# Properties predicted by machine learning for materials that may not exist (not calculations)

With ML-r²SCAN, we obtain for a (110)-oriented surface of tetragonal RuCrSbO6 (space group P4_2nm, tetragonal) an ionisation energy of 6.0 eV.

Calculations on the (102) surface of NaLiBe2As2 (space group P4/nmm) with ML-r²SCAN yield an ionisation energy of 3.9 eV.

Calculations on a (001)-oriented surface of tetragonal Sr2PtO4 (space group I4_1/acd, tetragonal) with ML-r²SCAN yield an ionisation energy of 2.9 eV.

With ML-r²SCAN+rVV10, we obtain for the (0001) surface of CsRb2Au3Sb2 (space group R-3m) an ionisation energy of 2.7 eV.

Calculations on a (100)-oriented surface of tetragonal CdIn2S4 (space group I-4, tetragonal) with ML-r²SCAN+rVV10 yield an ionisation energy of 6.5 eV.

With ML-r²SCAN, we obtain for the (110) surface of Tm3GaO6 (space group Cmc21) (remark: 4f levels left out) an ionisation energy of 5.7 eV.

Calculations on a (010)-oriented surface of orthorhombic InSiAs (space group Imm2, orthorhombic) with ML-r²SCAN+rVV10 yield an ionisation energy of 4.8 eV.

Calculations on a (100)-oriented surface of monoclinic Ca3Ga2Si4O14 (space group C2, monoclinic) with ML-r²SCAN yield an ionisation energy of 6.9 eV.

With ML-r²SCAN+rVV10, we obtain for a (114)-oriented surface of orthorhombic MgInO2 (space group Immm, orthorhombic) an ionisation energy of 4.3 eV.

Calculations on a (100)-oriented surface of tetragonal AlPO4 (space group I4_1md, tetragonal) with ML-r²SCAN+rVV10 yield an ionisation energy of 7.8 eV.

With ML-r²SCAN, we obtain for a (01-15)-oriented surface of rhombohedral SrAs2O6 (space group R32, rhombohedral) an ionisation energy of 7.2 eV.

With ML-r²SCAN, we obtain for a (001)-oriented surface of tetragonal Ba3Lu9USe3Br3O15 (space group P4/nmm, tetragonal) an ionisation energy of 5.7 eV.

With ML-r²SCAN+rVV10, we obtain for a (011)-oriented surface of orthorhombic YScSe3 (space group Pnma, orthorhombic) an ionisation energy of 5.8 eV.

With ML-r²SCAN, we obtain for the (010) surface of Rb2Na2SiO4 (space group Pbca) an ionisation energy of 2.9 eV.

With ML-r²SCAN, we obtain for a (210)-oriented surface of orthorhombic Tl2S5 (space group Pnma, orthorhombic) an ionisation energy of 5.0 eV.

With ML-r²SCAN+rVV10, we obtain for a (011)-oriented surface of orthorhombic K3Al2(PO4)3 (space group P2_12_12_1, orthorhombic) an ionisation energy of 5.4 eV.